Neural-network predictions for real and hypothetical materials (not first-principles results).

| formula | space group | system | method | remark | result |
|---|---|---|---|---|---|
| In0.6875Al0.3125As0.6875Sb0.3125/In0.5625Ga0.4375As0.5625P0.4375 grown on InP(001) | - | - | ML-HSE06 + SOC | this method failed a lab check | conduction-band offset (second layer minus the first layer) -0.18 eV |
| VRh on Si(111) | - | - | ML-r2SCAN with HSE06 band edges | this method failed a lab check | φBn 0.54 eV |
| sodium trititanate (Na2Ti3O7) | P21/m | - | ML-HSE06, on the structure from r2SCANh | - | ε∞ (HSE06) 3.86 |
| silver lithium aluminum fluoride (Ag3Li3Al2F12) | Ia-3d | - | ML-r2SCAN+U | - | K0 70 GPa |
| bilayer Ti5P2Te4 | - | - | ML-r2SCAN+rVV10 | this method failed a lab check | work of separation W_sep 0.379 J m-2 |
| PbMn3(PO4)3 | Imma | - | ML-r2SCAN+U | - | me* 1.75 m_0 |
| MgS0.3125Te0.6875/GaAs0.6875Sb0.3125 on CdSe(001) | - | - | ML-HSE06 + SOC | this method failed a lab check | valence-band offset (first layer minus the second layer) -1.25 eV |
| Be4Te3S | R3m | - | ML-r2SCAN+rVV10 | - | formation energy per atom -0.58 eV per atom |
| BiGeBO5 | P31 | - | ML-r2SCAN meta-GGA | - | r2SCAN high-frequency relative permittivity 4.07 |
| (10-10)-oriented Ca2H3I surface | P-3m1 | from the bulk band edges | ML-r2SCAN meta-GGA | - | valence band maximum below the vacuum level 4.37 eV |
| zirconium aluminum silicide (Zr3AlSi5) | Cmcm | - | ML-r2SCAN meta-GGA | - | plasma energy ħω_p 3.17 eV |
| melt-quenched amorphous Hf0.62Bi0.2W0.18O2.08 | - | - | ML-r2SCAN+rVV10 | a learned potential made the glass | ρ 8.43 g cm⁻³ |